Estimates, from a fitted model

ML-estimated highest optical phonon frequency [cm⁻¹]
Cd$_{2}$GeS$_{4}$ | 400
Na$_{2}$Si$_{4}$Rh | 490
Na3InO3 | 590
Rb$_{3}$Sb$_{2}$Cl$_{9}$ | 310
FeGe1.92Si0.08 | 320
Rb$_{3}$Ba$_{4}$Sc$_{2}$P$_{3}$O$_{16}$ | 1000
MgCd2Se3 | 280
Na$_{4}$MgSb$_{2}$ | 290